# Predictions of a model fitted to DFT for materials that may not exist

Calculations on Zn and Ga on each other's sites in Ti4Ga5Zn in P4/m (charge: 0) with ML-r²SCAN yield an energy cost of swapping two nearby atoms of 0.11 eV.

With ML-r2SCAN+rVV10, we obtain for a-Zr$_{0.95}$La$_{0.05}$O$_{1.09}$N$_{0.59}$ (remark: a learned potential made the glass) a density of 5.61 g cm⁻³.

With ML-r²SCAN, we obtain for a neutral vacant Ga site (VGa) in LaNiGaN in P4/nmm, no. 129 (at the Ga-rich extreme) a formation energy of 2.11 eV.

Calculations on a (2 0 1)-oriented surface of Y$_2$RuZn in P4/mmm, no. 123 with ML-r²SCAN yield a specific surface energy of 1.33 J m-2.

Calculations on Cs$_{23}$Ba$_3$GdNi$_4$F$_{48}$ in P1, no. 1 with ML-r2SCAN+U yield an estimated VBM–CBM gap of 1.03 eV.

With ML-r2SCAN with HSE06 band edges, we obtain for AgZn on H-terminated diamond(001) (remark: this method failed a lab check) a barrier height Φ$_{Bn}$ of 4.91 eV.

With ML-HSE, we obtain for a-SiO$_2$-Y$_2$O$_3$ (molar ratio 80.2:19.8) (remark: a learned potential made the glass) an estimated gap with tail states of 5.83 eV.

Calculations on Rb3NaSrAmHgBr11 in Pm with ML-r2SCAN+rVV10 yield a heat of formation of -1.76 eV atom⁻¹.

Calculations on Mn on Y's site in Y2O3 in Pnma with ML-r2SCAN with HSE06 band edges (remark: further charges may be stable) yield an E(+/0) - E$_{VBM}$ of 1.79 eV.

With ML-r²SCAN, we obtain for a (1 1 0)-oriented surface of Sr$_2$ZnAuSi$_2$ in Fmmm, no. 69 a WF of 3.39 eV.

With ML-HSE, we obtain for Sr4Sm4Ga3AlO16 in P1 (remark: 4f levels left out) an estimated VBM–CBM gap of 5.55 eV.

With ML-r²SCAN, we obtain for NbIr$_3$/β-Ga$_2$O$_3$ (001) an energy per unit interface area of 2.11 J m-2.

Calculations on the cubic CeO$_2$ (110)/cubic PbTe (110) heterojunction with ML-r2SCAN+rVV10 with HSE06 band edges yield a VBO (CeO$_2$ − PbTe) of -2.70 eV.

Calculations on a (22$\bar{4}$3)-oriented surface of CsAu$_3$ in R$\bar{3}$m, no. 166 with ML-r2SCAN+rVV10 yield a WF of 2.97 eV.

With ML-r²SCAN, we obtain for the (110) surface of BNO4 in P212121 (from the bulk band edges) a valence band maximum below the vacuum level of 9.16 eV.

Calculations on a-Nb$_2$O$_5$-Ta$_2$O$_5$-HfO$_2$-GeO$_2$ (molar ratio 32.5:30.1:21.1:16.3) with ML-r2SCAN+rVV10 (remark: a learned potential made the glass) yield a density of 5.92 g cm⁻³.